Machine-learned estimates follow: all values approximate what the named method would give, and none is a calculation or measurement. Some random noise has been added.

For a system consisting of a defect pair in bulk hexagonal BN with an interstitial S atom next to Be at a site normally held by B, the ML-HSE06 neutral-state binding energy is 2.28 eV.
Property: binding energy (drop in energy from two distant neutral defects to one neutral pair); system: a complex of a vacancy on the B sublattice and the Hf-on-B substitution at nearest-neighbour separation in BN (P63/mmc); ML-HSE06 value: about 6.3 eV.
Entry for a pair of adjacent defects in germanium comprising the Cd_Ge substitutional defect and the Br_Ge substitutional defect (remark: all defects neutral): ML-HSE06 binding energy = about 2.2 eV.
The ML-HSE06 stepwise interstitial binding energy for germanium containing interstitial Zr attached to a monovacancy with four N substituted in its first shell (remark: all defects neutral) is 3.5 eV.
ML-HSE06 | the nearest-neighbour configuration of Y occupying one La site and an interstitial Nb atom in rhombohedral LaAlO3 (remark: all defects neutral) | pairwise binding energy | 2.7 eV
According to ML-r2SCAN, the relaxed adhesion energy (work per area to split the interface, minimized over which surface keeps the impurity) for the CoAl(110)/V-ended VB2(0001) (aluminium diboride structure) stack with P at 9.4 atoms per nm² between the layers (remark: not checked against measurements) equals about 2.6 J/m2.
Based on ML-r2SCAN, the energy of segregation (dopant at the optimal interface site minus dopant in the semiconductor) for PtGe2 on Si(001) with Ti at an interstitial site at the interface (remark: an idealized interface) is estimated at -1.4 eV.
In the case of a defect pair in bulk 2H-MoS2 with the Cu_Mo substitutional defect next to substitutional Br on the S site, the pair binding energy (energy of the isolated neutral defects minus that of the neutral pair) from ML-HSE06 is 1.88 eV.
The interfacial segregation energy (energy at the preferred interface site, taking the semiconductor interior as zero) for a single O interstitial at the junction of Zn and Si(001) (remark: an idealized interface), according to ML-r2SCAN, is -0.50 eV.
With exchange and correlation described by ML-HSE06, the neutral binding energy (referenced to the two isolated neutral defects, positive if pairing is favoured) for the nearest-neighbour configuration of F substituting for As and F at an interstitial site in zinc-blende AlAs is about 3.6 eV.
When the interface between Ru(0001) and spinel-type MgGa2O4(001) containing C at 2.9 atoms per nm² (remark: not checked against measurements) is treated with ML-r2SCAN, the relaxed film-substrate work of separation is 0.6 J/m².
With exchange and correlation described by ML-r2SCAN, the bulk-to-interface segregation energy for an interface between Os (hcp) and SiGe(001) containing the vanadium interstitial (remark: an idealized interface) is -2.5 eV.
